Formula & Symmetry & System & Functional & Result \\
\hline
(02-21)-oriented Fe3 Pd1 Sn6 Te6 surface & R-3 & - & ML-RPBE & adsorption energy of S by RPBE -0.21 eV \\
(010)-oriented P1 Rh1 Ti1 surface & Pnma & - & ML-RPBE & adsorption energy of N by RPBE -0.91 eV \\
ZnCoAl4O8 & R3 & (10-14) surface & an ML model of the study of adsorption in HSE06 (starting from r2SCAN's structures) & adsorption energy of NH3 by HSE06 -1.47 eV \\
(100)-oriented As1 Ru2 Sb1 Sc1 surface & P4/nmm & - & ML-RPBE & adsorption energy of H by RPBE -0.59 eV \\
barium metal (Ba) & Cmcm & (112) face & an ML model of the study of adsorption in HSE06+D4 (starting from r2SCAN+rVV10's structures) & adsorption energy of S by HSE06+D4 -3.16 eV \\
(111)-oriented ordered Sn0.25Ge0.75Se0.75S0.25 surface & Cc & - & an ML model of the study of adsorption in HSE06+D4 (starting from r2SCAN's structures) & adsorption energy of O by HSE06+D4 0.98 eV \\
(017)-oriented Co3 Cu4 surface & Immm & - & ML-BEEF-vdW, on RPBE's structures & adsorption energy of H by BEEF-vdW -0.33 eV \\
(100)-oriented B4 Mg4 O14 Ru1 Si1 surface & I4_1md & - & an ML model of the study of adsorption in HSE06 (starting from r2SCAN+rVV10's structures) & adsorption energy of CO by HSE06 -1.27 eV \\
(110)-oriented Pt1 Re2 Ti1 surface & Fm-3m & - & ML-r2SCAN meta-GGA & adsorption energy of CO by r2SCAN -2.53 eV \\
luberoite (Pt5Se4) & - & (10-2) face & ML-RPBE & adsorption energy of H by RPBE 0.00 eV \\
(103)-oriented Ge2 N1 Ti1 surface & Immm & - & ML-RPBE & adsorption energy of CO by RPBE -0.63 eV \\
(010)-oriented Cd4 Hf1 O10 Ti2 surface & Cmcm & - & ML-RPBE & adsorption energy of H by RPBE -0.20 eV \\
(011)-oriented S7 Sr1 V4 surface & P2_1/c & - & ML-RPBE & adsorption energy of COOH by RPBE -0.43 eV \\
(0001)-oriented Ba1 F8 K3 Mn2 P1 surface & R-3m & - & an ML model of the study of adsorption in HSE06+D4 (starting from r2SCAN+rVV10's structures) & adsorption energy of CO by HSE06+D4 -0.30 eV \\
(001)-oriented Ag1 As3 I2 surface & Cc & - & ML-RPBE & adsorption energy of H by RPBE 0.59 eV \\
(110)-oriented ordered Hf0.5Ti0.5Ca surface & Fm-3m & - & ML-RPBE & adsorption energy of O by RPBE -3.01 eV \\
(10-14)-oriented Cr3 Ga2 V3 surface & R32 & - & an ML model of the study of adsorption in HSE06 (starting from r2SCAN's structures) & adsorption energy of H by HSE06 -1.07 eV \\
(0001)-oriented Ag1 Fe1 surface & P6/mmm & - & an ML model of the study of adsorption in HSE06+D4 (starting from r2SCAN's structures) & adsorption energy of O by HSE06+D4 0.67 eV \\
LiAlS2 & I-42d & (101) surface & ML-RPBE & adsorption energy of C by RPBE 4.53 eV \\
Tb2YO & P4/nmm & (112) surface & ML-RPBE & adsorption energy of N by RPBE -2.90 eV \\
(100)-oriented Bi3 S7 surface & C2/c & - & ML-r2SCAN meta-GGA & adsorption energy of H2O by r2SCAN -0.48 eV \\
(110)-oriented Ga1 Pd4 Pt4 surface & I4/mmm & - & ML-RPBE & adsorption energy of H by RPBE -0.39 eV \\
(10-10)-oriented Ga5 La3 O14 Pd1 surface & P321 & - & an ML model of the study of adsorption in HSE06+D4 (starting from r2SCAN's structures) & adsorption energy of F by HSE06+D4 0.07 eV \\
(101)-oriented Fe1 Ir4 Ni4 surface & I4/mmm & - & ML-r2SCAN meta-GGA & adsorption energy of O by r2SCAN -0.24 eV \\